Surrogate-model predictions

Compound & Space group & Case & Theory & Result \\
\hline
ferroelectric orthorhombic HfO$_{2}$ & - & Na$_\text{Hf}$-C$_\text{Hf}$ & ML-estimated HSE & pair binding energy (C$_\text{Hf}^{0}$ + Na$_\text{Hf}^{1-}$ → (C$_\text{Hf}$-Na$_\text{Hf}$)$^{1-}$, positive if bound) 1.74 eV \\
diamond cubic Si & Fd$\bar{3}$m, #227 & Cl$_\text{i}$-Al$_\text{Si}$ & ML-HSE & pair binding energy (neutral pair from neutral constituents, positive if bound) 2.07 eV \\
wurtzite GaN & - & Mn$_\text{i}$-Vac$_\text{Ga}$ & surrogate HSE & pair binding energy (Vac$_\text{Ga}^{2-}$ + Mn$_\text{i}^{1+}$ → (Vac$_\text{Ga}$-Mn$_\text{i}$)$^{1-}$, positive if bound) 4.79 eV \\
4H-SiC & - & H$_\text{i}$-Sc$_\text{Si}$ & surrogate HSE & pair binding energy (E$_{F}$ = E$_{v}$ + E$_{g}$/2, positive if bound) 1.69 eV \\